Estimated by a model fitted to DFT

Within estimated r2SCAN+rVV10, a Rh(100)/ZrRh3(111) stack is found to have a work of interfacial separation of 4.86 J/m2.